Estimates, from a fitted model

For each compound: ML-estimated Debye temperature [K]; ML-estimated formation enthalpy [eV/atom]; ML-estimated H_V [GPa]
YCr6Sn6 is 340 -0.13 3.76
YIn5Cu is 230 -0.33 2.10
LaCrSn3 is 190 -0.46 2.72
Li0.588Ca0.012Sn2P2 is 290 -0.29 3.39
LaGa2Ag is 270 -0.52 3.56
Nb0.92Ti0.08 is 260 -0.03 1.79
Sr2Cr3(PO)2 is 370 -1.61 6.7
CoPd2Te2 is 210 -0.31 3.10
ReHgPb2S6 is 160 -0.40 1.39
K2Mo3As3 (P-6m2, no. 187) is 210 -0.37 3.10
Al2Mo5P (I4/mcm, no. 140) is 440 -0.34 10.3
Al2Fe3Ge3 (P-1, no. 2) is 460 -0.23 6.0
Gd4C3S4 is 280 -1.50 4.31
Dy4Ni19.3In11.7 is 290 -0.36 4.55
Rb5Bi8 is 120 -0.39 0.94
PrMn6Sn6 (Immm, no. 71) is 290 -0.23 3.75
ScOs3Si2 is 380 -0.60 13.4
FeBi3O3 (C2/m, no. 12) is 180 -0.97 2.73
Zr2Ni0.2Fe0.8 is 250 -0.22 5.2
CaGa6Sn6 is 220 -0.17 2.65
Nd2Ge2Te7 is 170 -0.83 1.97
H3P is 230 0.02 1.18
Mg0.23B0.77Pd1.25Sb is 250 -0.29 6.2
BaVFeP2 is 350 -0.93 5.7